Estimates for ideal, clean interfaces

1. Sc(0001) in contact with Ti-terminated Ti2AlC(0001): ML-r2SCAN+rVV10 (remark: this method has passed no lab check, and failed one on pairs that react) W_sep 3.3 J/m2
2. I4/mcm CuAl2(110) on Fddd TiSi2(001): ML-r2SCAN+rVV10 W_sep 3 J/m2